# Surrogate-model predictions for possibly hypothetical materials

Na$_2$Zn$_2$Al (Immm, no. 71); ML-r²SCAN; B: 28 GPa
MnCoIrGa (F$\bar{4}$3m, no. 216); ML-r²SCAN; B: 198 GPa
CaAg2S3 (P6/mmm); ML-r²SCAN; B: 55 GPa
CaNi$_3$(P$_2$O$_7$)$_2$ (P2$_1$/c, no. 14); ML-r2SCAN+U; B: 110 GPa
NiSe (P42/mmc); ML-r²SCAN; B: 67 GPa
PtZn2O4 (C2); ML-r2SCAN+U; B: 164 GPa
Ba₃HfRuO₇ (I4mm); ML-r²SCAN; B: 131 GPa
Tc$_2$FeRh (P$\bar{3}$m1, no. 164); ML-r²SCAN; B: 262 GPa
Ga$_2$PdAs (P$\bar{4}$m2, no. 115); ML-r2SCAN+rVV10; B: 91 GPa
SrGa13 (P-3); ML-r²SCAN; B: 54 GPa
Ag3Pd2Si3P6 (I-43m); ML-r²SCAN; B: 105 GPa
Y$_5$HfRu$_6$ (Immm, no. 71); ML-r²SCAN; B: 131 GPa
Cu2AuGaS4 (I-42m); ML-r²SCAN; B: 85 GPa
ordered Bi$_2$Te$_{1.5}$Se$_{1.5}$ (R3m, no. 160); ML-r2SCAN+rVV10; B: 29 GPa
Ca$_3$In$_2$As$_4$ (C2/c, no. 15); ML-r2SCAN+rVV10; B: 47 GPa
YRu4Sb12 (Im-3); ML-r²SCAN; B: 106 GPa
NiRh2S4 (Fd-3m); ML-r²SCAN; B: 116 GPa
Sc4PtAg2Al (R-3m); ML-r²SCAN; B: 99 GPa
Tl6UO6 (R-3); ML-r2SCAN+U; B: 24 GPa
Sr$_5$Hf$_3$Al$_4$Ga$_6$O$_{26}$ (C2/c, no. 15); ML-r²SCAN; B: 119 GPa
CrCoSb (F-43m); ML-r²SCAN; B: 101 GPa
Hf$_2$SnSe$_3$O$_{12}$ (Pnma, no. 62); ML-r2SCAN+rVV10; B: 64 GPa
Ta$_3$V$_3$Ga$_4$Cu$_3$Au$_2$ (Pmmm, no. 47); ML-r²SCAN; B: 162 GPa
AgBi$_2$InS$_5$ (C2/m, no. 12); ML-r²SCAN; B: 42 GPa